At the ML-r²SCAN+rVV10 with HSE06 band edges level, tetragonal Hf5Te4(100) on an orthorhombic SrSnO3(010) substrate (remark: this method failed a lab check) shows a barrier height Φ_Bn of -0.03 eV. According to ML-r²SCAN+rVV10 with HSE06 band edges, monoclinic Ni3Sn4(100) on a tetragonal AlGaAs2(100) [zincblende (110)] substrate (remark: this method failed a lab check) has a barrier height Φ_Bn of 1.07 eV. At the ML-r²SCAN+rVV10 with HSE06 band edges level, orthorhombic Fe3C(110) on a cubic C(110) substrate (remark: this method failed a lab check) shows a barrier height Φ_Bn of 4.31 eV. According to ML-r²SCAN+rVV10 with HSE06 band edges, Fm-3m LaBi(100) on P4/nmm BiOF(001) (remark: this method failed a lab check) has a barrier height Φ_Bn of 0.20 eV. According to ML-r²SCAN+rVV10 with HSE06 band edges, Fm-3m Al(100) on P-3m1 AgScSe2(10-10) (remark: this method failed a lab check) has a barrier height Φ_Bn of 0.55 eV. At the ML-r²SCAN+rVV10 with HSE06 band edges level, trigonal Ta2C(10-10) on a cubic Xe(100) substrate, lattice match 3 (remark: this method failed a lab check) shows a barrier height Φ_Bn of 2.38 eV. At the ML-r²SCAN+rVV10 with HSE06 band edges level, tetragonal NbIr(110) on a cubic Ge(111) substrate (remark: this method failed a lab check) shows a barrier height Φ_Bn of 0.62 eV. At the ML-r²SCAN+rVV10 with HSE06 band edges level, cubic PrHg(111) on a monoclinic Li3TaO4(001) substrate (remark: this method failed a lab check; 4f levels left out) shows a barrier height Φ_Bn of 1.23 eV. According to ML-r²SCAN+rVV10 with HSE06 band edges, Pm-3m ScPt3(111) on P63mc CdSe(0001)A (remark: this method failed a lab check) has a barrier height Φ_Bn of 0.18 eV. At the ML-r²SCAN+rVV10 with HSE06 band edges level, hexagonal CrSb(10-10) on a cubic MnSe(100) substrate (remark: this method failed a lab check) shows a barrier height Φ_Bn of 1.40 eV. At the ML-r²SCAN+rVV10 with HSE06 band edges level, hexagonal Hf(0001) on a tetragonal Sr4As2O(001) substrate (remark: this method failed a lab check) shows a barrier height Φ_Bn of -0.04 eV. At the ML-r²SCAN+rVV10 with HSE06 band edges level, tetragonal Mo2N(100) on a rhombohedral CrCl3(0001) substrate (remark: this method failed a lab check) shows a barrier height Φ_Bn of 0.95 eV.